Compound; Space group; Method; Remark; Highest phonon wavenumber at q = 0 (without LO–TO splitting) [cm-1]
BaSb2P; C2/m, no. 12; ML-r²SCAN+rVV10; without LO-TO splitting; 379
Nb2V2GeSe8; F-43m, no. 216; ML-r²SCAN+U; without LO-TO splitting; 313
AgSrGaF6; P-31c; ML-r²SCAN+U; without LO-TO splitting; 524
Li2Tl2GeS4; C222, no. 21; ML-r²SCAN; without LO-TO splitting; 431
Ba3SiAs4; Pnma, no. 62; ML-r²SCAN+rVV10; without LO-TO splitting; 412
CsB3Se5; P21/c, no. 14; ML-r²SCAN+U; without LO-TO splitting; 806
NiZr6O13; R-3; ML-r²SCAN+U; without LO-TO splitting; 745
LiLaMo3O8; P3m1, no. 156; ML-r²SCAN+U; without LO-TO splitting; 799
ZrCdSiAg4Se3S4; Cm, no. 8; ML-r²SCAN+rVV10; without LO-TO splitting; 500
RuTeSe; P213, no. 198; ML-r²SCAN+rVV10; without LO-TO splitting; 258
americium arsenate (AmAsO4); P2/c, no. 13; ML-r²SCAN; without LO-TO splitting; 773
Be10O7N2; P3m1, no. 156; ML-r²SCAN+rVV10; without LO-TO splitting; 1040
MgRuI6; R-3, no. 148; ML-r²SCAN+U; without LO-TO splitting; 228
NiSnSi2O7; C2, no. 5; ML-r²SCAN+U; without LO-TO splitting; 1067
BaMn4InO7; P1, no. 1; ML-r²SCAN+U; without LO-TO splitting; 622
Cs4SnBr6; Immm; ML-r²SCAN+rVV10; without LO-TO splitting; 134
ordered Sr3.5Ca0.5Lu6O13; Pmc21, no. 26; ML-r²SCAN; without LO-TO splitting; 666
CsAu2Bi2; C2/m; ML-r²SCAN; without LO-TO splitting; 142
Fr8Cd9Hg3Se16; P-1; ML-r²SCAN+rVV10; without LO-TO splitting; 228
BaCdGeSe4; Ama2; ML-r²SCAN+rVV10; without LO-TO splitting; 290
niobium mononitride (NbN); I41md, no. 109; ML-r²SCAN; without LO-TO splitting; 603
Y4Ti3O12; P31c, no. 159; ML-r²SCANh; without LO-TO splitting; 796
BiHoTe3; P21/m, no. 11; ML-r²SCAN+rVV10; without LO-TO splitting; 162
PrLuSe3; Cmcm, no. 63; ML-r²SCAN+rVV10; without LO-TO splitting; 224
YInOSe2; P4/nmm; ML-r²SCAN; without LO-TO splitting; 542
PbZnNiO4; Imma, no. 74; ML-r²SCAN+U; without LO-TO splitting; 597
Lu8O8Te3Se; P-1, no. 2; ML-r²SCAN; without LO-TO splitting; 626
BaCaZnAs2; Cmc21, no. 36; ML-r²SCAN+rVV10; without LO-TO splitting; 248
Th4TaAl4; I4/m, no. 87; ML-r²SCAN; without LO-TO splitting; 297
CoIn(BO3)2; R-3, no. 148; ML-r²SCAN+U; without LO-TO splitting; 1265
NaAlGe; P4/nmm, no. 129; ML-r²SCAN; without LO-TO splitting; 322
BaNa6Mn3Co2P4O20; P1, no. 1; ML-r²SCAN+U; without LO-TO splitting; 1080